Surrogate-model predictions

According to ML-estimated r²SCAN+rVV10, orthorhombic V2B3(111) on top of orthorhombic Nb3B4(001) has a work of separation W_sep of 4.23 J m⁻².

At the ML-estimated r²SCAN+rVV10 level, orthorhombic HfSi(001) on top of orthorhombic ThS2(001) (remark: this method failed a lab check: work of separation) shows a work of separation W_sep of 1.33 J m⁻².

At the ML-estimated r²SCAN+rVV10 level, cubic LaPt2(100) on top of cubic Ir3Ge7(100) shows a work of separation W_sep of 2.59 J m⁻².

According to ML-estimated r²SCAN+rVV10, bcc K(111) on top of hexagonal Zr(0001) has a work of separation W_sep of 0.98 J m⁻².

According to ML-estimated r²SCAN+rVV10, rhombohedral KBrO3(11-20) on top of tetragonal AgAlS2(110) has a work of separation W_sep of 0.71 J m⁻².

At the ML-estimated r²SCAN+rVV10 level, Fm-3m HgPo(100) on Fm-3m Al(100) shows a work of separation W_sep of 1.24 J m⁻².

At the ML-estimated r²SCAN+rVV10 level, rhombohedral Bi(01-15) on top of tetragonal Y2BiO2(103) shows a work of separation W_sep of 0.65 J m⁻².

According to ML-estimated r²SCAN+rVV10, rutile IrO2(110) on top of cubic Co2MnGa(100) has a work of separation W_sep of 3.98 J m⁻².

According to ML-estimated r²SCAN+rVV10, cubic HfB12(110) on top of hexagonal LiO(11-20) (remark: this method failed a lab check: work of separation) has a work of separation W_sep of 4.63 J m⁻².

According to ML-estimated r²SCAN+rVV10, tetragonal BaNb7O9(001) on top of fcc Al(100) has a work of separation W_sep of 1.15 J m⁻².

According to ML-estimated r²SCAN+rVV10, P63/mmc Tc(10-10) on Fm-3m Ag(100) has a work of separation W_sep of 2.88 J m⁻².

At the ML-estimated r²SCAN+rVV10 level, tetragonal V5Si3(100) on top of cubic TlBr(110) (remark: this method failed a lab check: work of separation) shows a work of separation W_sep of 1.56 J m⁻².

At the ML-estimated r²SCAN+rVV10 level, P63/mmc Ti3Al(0001) on P3121 GaPO4(0001) (remark: this method failed a lab check: work of separation) shows a work of separation W_sep of 2.9 J m⁻².

At the ML-estimated r²SCAN+rVV10 level, orthorhombic Sr2Ta2O7(010) on top of tetragonal BaSrTi2O6(100) [perovskite (110)] shows a work of separation W_sep of 0.99 J m⁻².

At the ML-estimated r²SCAN+rVV10 level, TiN(001) on VC(001) (remark: this method has passed no lab check, and failed one on pairs that react) shows a work of separation W_sep of 1.51 J m⁻².

According to ML-estimated r²SCAN+rVV10, orthorhombic K2Se3(110) on top of cubic Si(111) has a work of separation W_sep of 1.42 J m⁻².

At the ML-estimated r²SCAN+rVV10 level, orthorhombic YGe3(001) on top of cubic Li2Te(111) (remark: this method failed a lab check: work of separation) shows a work of separation W_sep of 0.6 J m⁻².

According to ML-estimated r²SCAN+rVV10, hcp Lu(0001) on top of fluorite-type PtIn2(111) has a work of separation W_sep of 2.55 J m⁻².

At the ML-estimated r²SCAN+rVV10 level, bcc Na(100) on top of trigonal Sm2O2Se(01-11) (remark: this method failed a lab check: work of separation) shows a work of separation W_sep of 0.64 J m⁻².

According to ML-estimated r²SCAN+rVV10, tetragonal MnPd(101) on top of cubic TaN(100) has a work of separation W_sep of 2.39 J m⁻².

At the ML-estimated r²SCAN+rVV10 level, I4/mmm TiAl3(112) on Pnma BaBr2(001) (remark: this method failed a lab check: work of separation) shows a work of separation W_sep of 0.48 J m⁻².

At the ML-estimated r²SCAN+rVV10 level, tetragonal La2O2Te(103) on top of tetragonal CdAs2(100) shows a work of separation W_sep of 0.67 J m⁻².

At the ML-estimated r²SCAN+rVV10 level, rhombohedral ZnPdF6(0001) on top of trigonal GaPO4(0001) shows a work of separation W_sep of 1.92 J m⁻².

At the ML-estimated r²SCAN+rVV10 level, I41md TaP(001) on I4/mmm Sr4P2O(110) (remark: this method failed a lab check: work of separation) shows a work of separation W_sep of 1.46 J m⁻².